Surrogate-model predictions

CoPt (001) on SrCuAs (10-10); ML-predicted r2SCAN+rVV10 (remark: this method failed a lab check: work of separation); work of separation 2.14 J/m²
R-3m Bi(0001) on P-3m1 SrMg2Sb2(0001); ML-predicted r2SCAN+rVV10 (remark: this method failed a lab check: work of separation); work of separation 0.58 J/m²
R-3m PtCoO2(0001) on P63/mmc Tm(0001); ML-predicted r2SCAN+rVV10; work of separation 6.7 J/m²
Ni3Se2 (01-12) on WSi2 (001); ML-predicted r2SCAN+rVV10; work of separation 1.21 J/m²
CdAs2 (100) on InSe (0001) [P63/mmc]; ML-predicted r2SCAN+rVV10; work of separation 0.37 J/m²
SrHCl (001) on BiOF (001); ML-predicted r2SCAN+rVV10; work of separation 0.38 J/m²
Al (001)/CdF2 (110); ML-predicted r2SCAN+rVV10 (remark: this method failed a lab check: a work of adhesion's change between two substrates); work of separation 1.25 J/m²
R-3m HgIn(11-20) on I4/mmm SrGa4(103); ML-predicted r2SCAN+rVV10; work of separation 1.17 J/m²
Im-3m W(111) on Pnma Pt3Ge2(100); ML-predicted r2SCAN+rVV10; work of separation 4.55 J/m²
Nb5B6 (010) on Zn (0001); ML-predicted r2SCAN+rVV10; work of separation 3.33 J/m²
NaHoS2 (10-14) on CsPbCl3 (100); ML-predicted r2SCAN+rVV10; work of separation 0.64 J/m²
WB (001) on FeRh (110); ML-predicted r2SCAN+rVV10; work of separation 4.63 J/m²
P21/m Ir4Si5(001) on Fm-3m Au(100); ML-predicted r2SCAN+rVV10; work of separation 2.76 J/m²
TiAl (101)/LaPO4 (010); ML-predicted r2SCAN+rVV10 (remark: this method failed a lab check: a work of adhesion's change between two substrates); work of separation 1.04 J/m²
P (010) on CdCN2 (01-12); ML-predicted r2SCAN+rVV10; work of separation 0.38 J/m²
TaB2 (10-12) on InBi (001); ML-predicted r2SCAN+rVV10; work of separation 1.7 J/m²
NbAu2 (10-10) on NbRh3 (111); ML-predicted r2SCAN+rVV10; work of separation 5.17 J/m²
Co (0001)/rutile-structured GeO2 (100); ML-predicted r2SCAN+rVV10 (remark: this method failed a lab check: a work of adhesion's change between two substrates); work of separation 1.35 J/m²
Y2BiO2 (101) on GaO2H (100); ML-predicted r2SCAN+rVV10 (remark: this method failed a lab check: work of separation); work of separation 1.02 J/m²
Co2MnSi (111) on Lu (0001); ML-predicted r2SCAN+rVV10; work of separation 4.15 J/m²
Co2B (101) on BaPd (010); ML-predicted r2SCAN+rVV10; work of separation 1.89 J/m²
Y2C (0001) on Li (111); ML-predicted r2SCAN+rVV10; work of separation 1.17 J/m²
PdCu3 (100) on Fe2B (001); ML-predicted r2SCAN+rVV10; work of separation 4.51 J/m²
Cr3Si (100) on FePd (101); ML-predicted r2SCAN+rVV10; work of separation 4.03 J/m²